## Mg3RhPd2 in Cmmm, orthorhombic
ML-r2SCAN results
density of states at the Fermi energy: 0.230 per eV per atom

## FeNbO2F4 in C2, monoclinic
ML-r2SCAN+U and HSE06 results
sum of infrared (IR) band intensities: 7685 km/mol

## Pd3As4 in Fd-3m, cubic
ML-r2SCAN results
modulus of hydrostatic compression: 116 GPa

## TaNb6W5 in Immm, orthorhombic
ML-r2SCAN results
wavelength at the reflectance minimum: 465 nm

## LiLa2(CN2)2Br3 in C2/c, monoclinic
ML-r2SCAN results
C12: 36 GPa

## CeAlSnIrCl9 in P-4m2, tetragonal
ML-r2SCAN results
Poisson's ratio (μ): 0.348

## BaSr3S3O in P3m1, (10-11) surface
ML-r2SCAN results
average surface stress (f_xx + f_yy)/2 (positive in tension): 0.29 N/m

## Ga24Co7Ir in Cmmm, orthorhombic
ML-r2SCAN results
vibrational free energy F_vib at T = 298 K: -25 meV atom⁻¹